Approximate values from a learned model for real and hypothetical materials:

formula; symmetry; case; theory; remark; result
CoVO4; Cmcm; -; ML-r2SCAN+U; -; hole mass 2.83 m_e
Ti3C2Cl2–single-layer WS2 interface; -; -; ML-r2SCAN+rVV10; -; unrelaxed work of separation 0.29 J/m²
Al2TeSeCl2; Cm; -; ML-r2SCAN+rVV10; -; shear modulus 10.9 GPa
(10-1)-oriented Mn3Nb4V8Co3O36 surface; P2_1; from the bulk band edges; ML-r2SCAN+U; -; ionization energy 6.74 eV
Sc3TaRu4; Im-3m; Ta_Ru–Ru_Ta double antisite, charge: 0; ML-DFT-r2SCAN; -; energy to exchange two nearby atoms 1.74 eV
Pnma SrZnO2(001) grown on R-3 ZnPtF6(11-20); -; -; ML-r2SCAN+rVV10; this method failed a lab check; work of separation 1.48 J/m²
Mg2Ni3Sn; P6_3/mmc; -; ML-DFT-r2SCAN; -; phonon-limited resistivity at 300 K 17.1 μΩ cm
WSi2(110)–single-layer PdS2 interface; -; -; ML-r2SCAN+rVV10; -; unrelaxed work of separation 1.85 J/m²
La2IrIn; Cmcm; -; ML-DFT-r2SCAN; -; bulk modulus 62 GPa
Ni6Zr7S14; P3; temperature: 300; ML-r2SCAN+rVV10; -; mean lattice thermal conductivity with one isotope of each element at 300 K by the Boltzmann equation in r2SCAN 3.4 W/(m K)
R-3m Ti8C5(01-12) on top of P4_2/mnm MnO2(100); -; -; ML-r2SCAN+rVV10 with HSE06 band edges; this method failed a lab check; electron barrier 0.12 eV
K2TiO2S; C2/c; -; ML-DFT-r2SCAN; -; energy of formation -2.34 eV/atom
Y7UFeO15; R-3; -; ML-DFT-r2SCAN; -; static permittivity 16.7
Ga5Mo; P4/mmm; (102) surface; ML-DFT (LDA); -; work function 4.46 eV
Pnma YF3(101) on P63mc MgTe(10-10); -; -; ML-r2SCAN+rVV10 with HSE06 band edges; -; valence offset (film less substrate) -5.76 eV
Sr2YCu2InO7; Ima2; -; ML-DFT-r2SCAN; -; mean electron mass 0.97 m_e
NiCu5Zn6; Cmmm; -; ML-DFT-r2SCAN; -; plasma frequency 8.11 eV
Fd-3m Ge(111) on a Pnma Ca2SiO4(110) substrate; -; -; ML-r2SCAN+rVV10 with HSE06 band edges; -; valence offset (film less substrate) 3.40 eV
solid solution of platinum in cobalt at a temperature of 400 K; -; -; ML-DFT-r2SCAN; -; free energy of segregation to grain boundaries -0.32 eV
Pb2CdS3; P3m1; -; ML-r2SCAN and r2SCAN+rVV10; -; electronic permittivity 11.0
Ca4Ti2Co6Sn9Se17; C2; at 300 K; ML-DFT-r2SCAN; -; isotopically pure lattice thermal conductivity 0.81 W/(m K)
BaGe/GaP(110) interface; -; -; ML-r2SCAN with HSE06 band edges; this method failed a lab check; electron barrier 1.15 eV
amorphous As68La30Al2 oxynitride with 26% N; -; -; ML-DFT-r2SCAN; a learned potential made the glass; formation energy -2.03 eV/atom
(112)-oriented Zr2Ir3Si surface; P4/mmm; -; ML-DFT-r2SCAN; -; work function 4.22 eV